Crystal & Theory & Remark & Density [g cm⁻³] \\
\hline
a-Sb$_{0.43}$Te$_{0.28}$Si$_{0.25}$Se$_{0.04}$ & ML-r2SCAN+rVV10 & a learned potential made the glass & 5.2 \\
a-Te$_{0.56}$S$_{0.24}$Si$_{0.2}$ & ML-r2SCAN+rVV10 & a learned potential made the glass & 4.2 \\
amorphous La54Hf33Fe13 oxide & ML-r2SCAN+rVV10 & a learned potential made the glass & 7.1 \\
Fe$_{0.56}$Ti$_{0.23}$P$_{0.12}$Si$_{0.09}$ amorphous alloy & ML-r2SCAN & a learned potential made the glass & 6.2 \\
W$_{0.7}$Ir$_{0.28}$Au$_{0.02}$ amorphous alloy & ML-r2SCAN & a learned potential made the glass & 16.6 \\
amorphous As46In23S31 & ML-r2SCAN+rVV10 & a learned potential made the glass & 4.7 \\
amorphous Zr52Al32Hf16 oxide & ML-r2SCAN+rVV10 & a learned potential made the glass & 5.6 \\
Co$_{0.65}$Fe$_{0.26}$P$_{0.09}$ amorphous alloy & ML-r2SCAN & a learned potential made the glass & 8.2 \\
a-Se$_{0.56}$Si$_{0.3}$Ge$_{0.14}$ & ML-r2SCAN+rVV10 & a learned potential made the glass & 3.6 \\
amorphous Si81N19 oxynitride with 45% N & ML-r2SCAN+rVV10 & a learned potential made the glass & 3.0 \\
a-Te$_{0.42}$Se$_{0.24}$Ge$_{0.18}$In$_{0.16}$ & ML-r2SCAN+rVV10 & a learned potential made the glass & 5.4 \\
amorphous phosphorus aluminum zinc oxynitride (Al/(P+Al+Zn) = 0.18, Zn/(P+Al+Zn) = 0.18, N/(N+O) = 0.49) & ML-r2SCAN+rVV10 & a learned potential made the glass & 3.2 \\
Ca$_{0.46}$Ga$_{0.22}$Si$_{0.2}$B$_{0.12}$ amorphous alloy & ML-r2SCAN & a learned potential made the glass & 2.7 \\
amorphous silicon boron oxynitride (B/(Si+B) = 0.25, N/(N+O) = 0.18) & ML-r2SCAN+rVV10 & a learned potential made the glass & 2.2 \\
amorphous Ti59Mn41 oxide & ML-r2SCAN+rVV10 & a learned potential made the glass & 4.1 \\
a-As$_{0.46}$Se$_{0.36}$Ge$_{0.09}$S$_{0.09}$ & ML-r2SCAN+rVV10 & a learned potential made the glass & 4.3 \\
amorphous B6Sb30S64 & ML-r2SCAN+rVV10 & a learned potential made the glass & 3.6 \\
a-Se$_{0.43}$Te$_{0.38}$As$_{0.19}$ & ML-r2SCAN+rVV10 & a learned potential made the glass & 5.0 \\
a-Ba$_{0.56}$Si$_{0.44}$O$_{1.44}$ & ML-r2SCAN+rVV10 & a learned potential made the glass & 4.5 \\
amorphous Zr66Bi34 oxide & ML-r2SCAN+rVV10 & a learned potential made the glass & 6.6 \\
a-Ta$_{0.46}$Hf$_{0.23}$Si$_{0.15}$Ba$_{0.16}$O$_{2.07}$ & ML-r2SCAN+rVV10 & a learned potential made the glass & 6.9 \\
amorphous Zn80Y20 oxide & ML-r2SCAN+rVV10 & a learned potential made the glass & 5.5 \\
a-Al$_{0.38}$Nb$_{0.34}$Sr$_{0.28}$O$_{1.7}$ & ML-r2SCAN+rVV10 & a learned potential made the glass & 4.1 \\
amorphous Ag30Se70 & ML-r2SCAN+rVV10 & a learned potential made the glass & 6.0 \\